{"compound": "P-6m2 TaN(11-20) on Cmcm Ca3VN3(001)", "method": "ML-r2SCAN+rVV10 with HSE06 band edges", "remark": "this method failed a lab check", "electron Schottky barrier [eV]": 0.65}